Estimated by a model fitted to DFT

| Formula | Symmetry | System | Method | Migration barrier [eV] |
|---|---|---|---|---|
| AlN | P63mc | vanadium diffusing interstitially, wurtzite, q = +3 | ML-predicted r2SCAN | 2.24 |